A fitted model's guesses for materials that may not exist:

compound; method; remark; eWF [eV]
crystalline Ta3ZrN4–a-Al2O3 interface, with 2 interfacial O atoms per nm²; ML-r²SCAN; "a learned potential made the glass; this method failed a lab check"; 5.35
Sn3Ta–a-Al2O3 interface; ML-r²SCAN; "a learned potential made the glass; this method failed a lab check"; 4.39
GaZr–a-SiO2 interface; ML-r²SCAN; "a learned potential made the glass; this method failed a lab check"; 4.00
crystalline Mo3TiN4–a-ZrO2 interface; ML-r²SCAN; "a learned potential made the glass; this method failed a lab check"; 3.80
crystalline TiAu–a-HfO2 interface; ML-r²SCAN; "a learned potential made the glass; this method failed a lab check"; 3.87
Sc3Nb–a-HfO2 interface, with 4.5 interfacial O atoms per nm²; ML-r²SCAN; "a learned potential made the glass; this method failed a lab check"; 3.38
RhSb on amorphous ZrO2 with 2 O/nm² between them; ML-r²SCAN; "a learned potential made the glass; this method failed a lab check"; 4.99
Ti3Y–a-HfO2 interface; ML-r²SCAN; "a learned potential made the glass; this method failed a lab check"; 3.35
Ru3Ni–a-HfO2 interface; ML-r²SCAN; "a learned potential made the glass; this method failed a lab check"; 4.37
Pt3Cr on amorphous ZrO2; ML-r²SCAN; "a learned potential made the glass; this method failed a lab check"; 4.81
crystalline MoScN2–a-Al2O3 interface; ML-r²SCAN; "a learned potential made the glass; this method failed a lab check"; 3.39
Co3Be–a-HfSiO4 interface, with 4.5 interfacial O atoms per nm²; ML-r²SCAN; "a learned potential made the glass; this method failed a lab check"; 4.88
crystalline NiTa–a-ZrO2 interface, with 7 interfacial O atoms per nm²; ML-r²SCAN; "a learned potential made the glass; this method failed a lab check"; 4.08
Mg3Hf on amorphous HfO2 with 7 O/nm² between them; ML-r²SCAN; "a learned potential made the glass; this method failed a lab check"; 3.33
PdTl–a-HfO2 interface; ML-r²SCAN; "a learned potential made the glass; this method failed a lab check"; 4.12
crystalline NbTa on amorphous ZrO2 with 7 O/nm² between them; ML-r²SCAN; "a learned potential made the glass; this method failed a lab check"; 3.85
Ti3Sc–a-SiO2 interface; ML-r²SCAN; "a learned potential made the glass; this method failed a lab check"; 3.47
Sb3Ta–a-HfO2 interface, with 4.5 interfacial O atoms per nm²; ML-r²SCAN; "a learned potential made the glass; this method failed a lab check"; 4.77
Hf3Ta–a-SiO2 interface; ML-r²SCAN; "a learned potential made the glass; this method failed a lab check"; 3.72
largely disordered La3Al–a-SiO2 interface; ML-r²SCAN; "a learned potential made the glass; this method failed a lab check"; 3.06
largely disordered Al3Mg on amorphous HfO2; ML-r²SCAN; "a learned potential made the glass; this method failed a lab check"; 3.42
YPd–a-ZrO2 interface; ML-r²SCAN; "a learned potential made the glass; this method failed a lab check"; 3.59
WNi–a-ZrO2 interface, with 7 interfacial O atoms per nm²; ML-r²SCAN; "a learned potential made the glass; this method failed a lab check"; 4.68
Al3Si–a-Al2O3 interface, with 4.5 interfacial O atoms per nm²; ML-r²SCAN; "a learned potential made the glass; this method failed a lab check"; 3.57